Estimates for ideal, clean interfaces

Compound	Functional	Interfacial work of separation [J m⁻²]
Hf2Si(001) deposited on Sc3InN(110)	surrogate r2SCAN+rVV10	2.33